ML estimates (not calculations):

| formula | symmetry | system | method | remark | result |
|---|---|---|---|---|---|
| GdAgB3SbPdO10 | P-1 | - | ML-r2SCAN | - | mh* 8.5 m0 |
| Hf3WC4 | Cmc21 | - | ML-r2SCAN | - | modulus of rigidity (G) 200 GPa |
| KLi2B3S6O24 | P2_1, No. 4 | - | ML-r2SCAN | - | estimated band gap 7.01 eV |
| ScRh on H-terminated diamond(001) | - | - | ML-r2SCAN with HSE06 band edges | this method failed a lab check | Schottky barrier Φn 4.28 eV |
| interface of In0.375Ga0.625As0.25Sb0.75 with InP0.8125As0.1875 grown on In0.425Ga0.575As(001) | - | - | ML-HSE06 with spin–orbit coupling | this method failed a lab check | conduction band lineup (second layer measured from the first layer) -0.28 eV |
| Ca3Cu2Zn2Bi4 | P-3m1, No. 164 | - | ML-r2SCAN+rVV10 | - | formation enthalpy -0.50 eV/atom |
| (Ho,Lu)Ox-inserted amorphous SiO2/HfO2 (inserted cations: 50% Ho, 50% Lu) | - | - | ML-r2SCAN | a learned potential made the glass; this method failed a lab check; the HfO2 is largely crystalline | ΔVT -0.287 V |
| interface between amorphous Y0.9B0.1O1.5 and Si | - | - | ML-r2SCAN with hybrid band edges | a learned potential made the glass; this method failed a lab check | conduction band lineup (insulator measured from the semiconductor) 1.80 eV |
| amorphous Si73Sr27 oxynitride with 73% N | - | - | ML-r2SCAN | a learned potential made the glass | εs 10.1 |
| interface of In0.6875Ga0.3125As0.5625Sb0.4375 with Ga0.8125Al0.1875Sb grown on InAs(001) | - | - | ML-HSE06 with spin–orbit coupling | this method failed a lab check | valence band lineup (first layer measured from the second layer) -0.15 eV |
| RhGa3Si2 | Pbcn, No. 60 | Va_Rh×, Rh-rich | ML-r2SCAN | - | defect formation energy 3.34 eV |
| ZrGe on InAlAs2(001) | - | - | ML-r2SCAN with HSE06 band edges | this method failed a lab check | Schottky barrier Φn 0.51 eV |
| a-S-Se-Sb (16 at.% Se and 5 at.% Sb, balance S) | - | - | ML-r2SCAN with HSE06's shift | a learned potential made the glass; this method failed a lab check | estimated Eg (Tauc) 2.08 eV |
| Rh(001)/fluorite-structured SrF2(110) | - | - | ML-r2SCAN+rVV10 with HSE06 band edges | - | Schottky barrier Φn 4.15 eV |
| BaPd6B4 | Cmcm, No. 63 | - | ML-r2SCAN, quasi-harmonic to first order | - | αV/3 at 300 K (r2SCAN) 11.1 10⁻⁶/K |
| TiV3Fe12Cu2Si2Sb4 | R-3m, No. 166 | - | ML-r2SCAN | - | free-carrier plasma frequency 1.93 eV |